Fr8TaNb7O24 (space group R3), Fr migration by the vacancy mechanism, charge: 1, path: the easiest; ML-HSE06 on a learned potential's paths; migration barrier 0.9 eV
tetragonal LiAc₂AgO₄ (space group P4/mmm), Ag diffusion via vacancies, ion charge: 2, path: the easiest; ML-HSE06 on a learned potential's paths; migration barrier 1.1 eV
trigonal TlGaSiO₄ (space group P31c), Si diffusion via vacancies, ion charge: 2, path: the easiest; ML-r²SCAN on a learned potential's paths; migration barrier 2.3 eV
hexagonal Y₅Bi₃ (space group P6₃/mcm), Y diffusion via vacancies, path: the easiest; ML-r²SCAN+rVV10 on a learned potential's paths; migration barrier 1.2 eV
hexagonal O (space group P6₃/mmc), O diffusion via vacancies, path: the easiest; ML-r²SCAN+rVV10 on a learned potential's paths; migration barrier 0.6 eV
trigonal SrRu₂O₆ (space group P3̄1m), Sr hopping between interstitial positions, ion charge: 2, path: the easiest; ML-r²SCAN on a learned potential's paths; migration barrier 0.9 eV
Mg4Mo4Pb8Se3O21 (space group Pnnm), Mg migration by the vacancy mechanism, charge: 2, path: the easiest; ML-HSE06 on a learned potential's paths; migration barrier 1.9 eV
CdIn2TiO6 (space group R3), Cd migration by the interstitial mechanism, charge: 2, path: the easiest; ML-HSE06 on a learned potential's paths; migration barrier 0.8 eV
Ca2MgWO6 (space group P21/c), Mg migration by the vacancy mechanism, charge: 2, path: the easiest; ML-HSE06 on a learned potential's paths; migration barrier 3.5 eV
tetragonal WSn₂ (space group I4/mmm), Sn hopping between interstitial positions, path: the easiest; ML-r²SCAN on a learned potential's paths; migration barrier 0.4 eV
tetragonal Pd₇BiAs₂ (space group I4/mmm), As diffusion via vacancies, path: the easiest; ML-r²SCAN on a learned potential's paths; migration barrier 1.6 eV
triclinic SrSi₂O₅ (space group P1̄), Sr diffusion via vacancies, ion charge: 2, path: the easiest; ML-HSE06 on a learned potential's paths; migration barrier 3.0 eV
rhombohedral ZnCo₃Fe₈O₁₆ (space group R3m), Zn hopping between interstitial positions, ion charge: 2, path: the easiest; ML-HSE06 on a learned potential's paths; migration barrier 0.5 eV
Sr27Se20S6 (space group Immm), S migration by the interstitial mechanism, path: the easiest; ML-r²SCAN+rVV10 on a learned potential's paths; migration barrier 0.9 eV
rhombohedral Zr₃Ru₄Sn (space group R3̄m), Zr hopping between interstitial positions, path: the easiest; ML-r²SCAN+rVV10 on a learned potential's paths; migration barrier 1.3 eV
trigonal Pb₃Al₃Ge₂SbO₁₄ (space group P321), Pb diffusion via vacancies, ion charge: 2, path: the easiest; ML-HSE06 on a learned potential's paths; migration barrier 1.8 eV
orthorhombic Rb₂P₃ (space group Fmmm), P hopping between interstitial positions, ion charge: 2, path: the easiest; ML-HSE06 on a learned potential's paths; migration barrier 0.6 eV
tetragonal Ag₃CrS₄ (space group I4̄2m), S hopping between interstitial positions, path: the easiest; ML-r²SCAN on a learned potential's paths; migration barrier 0.4 eV
cubic Li₃Ga₂C₃ (space group Pn3̄m), Ga hopping between interstitial positions, path: the easiest; ML-r²SCAN on a learned potential's paths; migration barrier 0.5 eV
Sr3V2O8 (space group Cmce), Sr migration by the vacancy mechanism, charge: 2, path: the easiest; ML-r²SCAN on a learned potential's paths; migration barrier 1.3 eV
rhombohedral SnPbS₂ (space group R3m), Sn diffusion via vacancies, ion charge: 2, path: the easiest; ML-HSE06 on a learned potential's paths; migration barrier 0.8 eV
LaSe3 (space group Cmcm), La migration by the interstitial mechanism, path: the easiest; ML-r²SCAN+rVV10 on a learned potential's paths; migration barrier 0.6 eV
cubic Pr₃Ga₅O₁₂ (space group Ia3̄d), O hopping between interstitial positions, ion charge: 2, path: the easiest; ML-r²SCAN on a learned potential's paths; migration barrier 0.8 eV
orthorhombic La₃Zn₃Si (space group Imm2), Si diffusion via vacancies, path: the easiest; ML-r²SCAN on a learned potential's paths; migration barrier 1.6 eV